ML estimates for materials that may not exist (not simulated directly).

1. Li<sub>2</sub>Ca<sub>3</sub>Cd<sub>2</sub>GeS<sub>8</sub> (space group Pmn2<sub>1</sub>, #31): ML-r2SCAN high-frequency dielectric constant ε<sub>∞</sub> 4.75
2. Mo<sub>3</sub>Se<sub>4</sub>S<sub>2</sub> (space group P3m1, #156): ML-r2SCAN r2SCAN electronic dielectric constant 12.2
3. BaPt2B (space group P6222), neutral B vacancy, B-rich: ML-r2SCAN ΔE<sub>f</sub> 1.16 eV
4. (100)-oriented SrMnP<sub>2</sub>O<sub>7</sub> surface (space group P2<sub>1</sub>/c, #14), from the bulk band edges: ML-HSE06 ionization potential (IP) 5.53 eV
5. SrAg<sub>2</sub> (space group P6/mmm, #191), Ag/Sr site exchange, charge: 0: ML-r2SCAN swap energy ΔE<sub>swap</sub> for two nearby atoms 2.95 eV
6. Gd<sub>2</sub>SbO<sub>2</sub> (space group R-3, #148): ML-r2SCAN plasma frequency 3.57 eV
7. Sr3LaIr3Pd (space group P3m1): ML-r2SCAN rigidity modulus 23.1 GPa
8. DyRu2Ge2 (space group I4/mmm): ML-r2SCAN bulk modulus K 146 GPa
9. MgMo<sub>5</sub>O<sub>8</sub> (space group P2<sub>1</sub>/c, #14): ML-r2SCAN, quasi-harmonic to first order r²SCAN orientation-averaged coefficient of linear thermal expansion at room temperature 4.8 ppm/°C
10. GaP (space group F-43m, #216), point defect Ga<sub>i</sub>: ML-DD-RSH-CAM (remark: further charges may be stable) E(+/0) - E<sub>VBM</sub> 2.32 eV
11. Ta<sub>4</sub>AlC<sub>3</sub>(0001)/Xe(100) junction: ML-r2SCAN+rVV10 (remark: this method failed a lab check) interfacial work of separation 0.17 J/m²
12. glassy Hf<sub>0.78</sub>Sr<sub>0.18</sub>Si<sub>0.04</sub>O<sub>1.82</sub>: ML-r2SCAN with HSE06's shift (remark: a learned potential made the glass; this method failed a lab check) predicted Tauc-plot optical bandgap 5.58 eV